Estimates for ideal, clean interfaces

surrogate r2SCAN+rVV10 run on HoTl(110) deposited on ScRh3(111) finished: interfacial work of separation = 3.31 J m-2